Machine-learning estimates, not calculations

Within ML-predicted r2SCAN+rVV10, CoGe(001) [C2/m] deposited on Fe3Al2Si4(001) [Cmcm] is found to have a work of separation of 4.69 J/m².

Within ML-predicted r2SCAN+rVV10, PdGe(011) [Pnma] deposited on BaZnF4(110) [Cmc21] (remark: this method failed a lab check: work of separation) is found to have a work of separation of 0.63 J/m².

Cmcm Nb2B3(010) on P42/mmc PtS(110) was studied in ML-predicted r2SCAN+rVV10 (remark: this method failed a lab check: work of separation), where its work of separation equals 3.85 J/m².

Cu3Ge(001) [Pmmn] deposited on TiRu(111) [Pm-3m] was studied in ML-predicted r2SCAN+rVV10, where its work of separation equals 3.88 J/m².

Within ML-predicted r2SCAN+rVV10, ZrTe(11-20) [P-6m2] deposited on Cu3Ge(001) [Pmmn] is found to have a work of separation of 1.51 J/m².

I4/mcm TiSb2(112) on Pm-3m ScRh3(111) was studied in ML-predicted r2SCAN+rVV10, where its work of separation equals 3.25 J/m².

Within ML-predicted r2SCAN+rVV10, CdSe(100) [F-43m] deposited on Ba2PbO4(001) [I4/mmm] is found to have a work of separation of 0.81 J/m².

Within ML-predicted r2SCAN+rVV10, Ti3Al(0001) [P63/mmc] deposited on Ge2ON2(100) [Cmc21] (remark: this method failed a lab check: work of separation) is found to have a work of separation of 4.07 J/m².

Nb5Te4(110) [I4/m] deposited on TaN(10-10) [P-6m2] was studied in ML-predicted r2SCAN+rVV10, where its work of separation equals 0.79 J/m².

Within ML-predicted r2SCAN+rVV10, P4/mmm MnPd(110) on F-43m BN(110) (remark: this method failed a lab check: work of separation) is found to have a work of separation of 1.87 J/m².

Within ML-predicted r2SCAN+rVV10, Ag(111) [Fm-3m] deposited on MoN(10-11) [P63mc] is found to have a work of separation of 2.14 J/m².

P-3m1 Nd2O2Se(0001) on R-3m CuInO2(01-12) was studied in ML-predicted r2SCAN+rVV10, where its work of separation equals 1.22 J/m².

AlN(10-10) [P63mc] deposited on BaS3(100) [P-421m] was studied in ML-predicted r2SCAN+rVV10, where its work of separation equals 0.76 J/m².

Within ML-predicted r2SCAN+rVV10, Nb5Se4(110) [I4/m] deposited on Ta2C(0001) [P-3m1] is found to have a work of separation of 2.62 J/m².

Within ML-predicted r2SCAN+rVV10, Sb(0001) [R-3m] deposited on Sn(100) [I41/amd] is found to have a work of separation of 0.51 J/m².

Within ML-predicted r2SCAN+rVV10, Gd3NbO7(010) [Cmcm] deposited on BaO2(001) [I4/mmm] is found to have a work of separation of 0.72 J/m².